Predictions of a model fitted to DFT (not calculations)

formula & space group & method & remark & predicted energy gap [eV] \\
\hline
Au3Sn & Pm-3m & ML-PBEsol & - & 0.00 \\
tetragonal Y8Mg4Zr12Zn6O5 & P4/mmm & ML-r2SCAN & - & 0.00 \\
tetragonal Hf7PbO16 & P-42m & ML-r2SCAN & - & 2.97 \\
rhombohedral ZnBi2GeO6 & R3 & ML-r2SCAN & - & 3.32 \\
monoclinic Ni2Ag8Zn & C2/m & ML-r2SCAN & - & 0.00 \\
tetragonal ErHfZnN2 & P4/nmm & ML-r2SCAN & 4f levels left out & 0.00 \\
Mn2Ti3SiO12 & C2/m & ML-r²SCAN+U & - & 1.31 \\
monoclinic Hf2TiTe3 & P21/m & ML-r²SCAN+rVV10 & - & 0.00 \\
monoclinic Ag5InTe6 & C2/m & ML-r²SCAN+rVV10 & - & 0.00 \\
monoclinic In4Ga2Si3C3N6 & P21 & ML-r2SCAN & - & 1.68 \\
Fr2MgO2 & Ibam & ML-r²SCAN+rVV10 & - & 2.50 \\
LaYCo2C2 & Cm & ML-r2SCAN & - & 0.00 \\
tetragonal YPt2CdBi2 & I-42d & ML-r²SCAN+rVV10 & - & 0.00 \\
orthorhombic Zr4InC2 & Cmcm & ML-r2SCAN & - & 0.00 \\
monoclinic Yb4Bi3Sb & P2/c & ML-r²SCAN+rVV10 & - & 0.00 \\
orthorhombic Ti8MoGa2 & Immm & ML-r2SCAN & - & 0.00 \\